Learned estimates of DFT results.

[ML-r²SCAN] CaCu10Si6Pd (I41/amd): plasma frequency = 3.88 eV
[ML-r²SCAN] rhombohedral intermetallic Y3Mn3Al8 (R-3m, no. 166): plasma frequency = 2.25 eV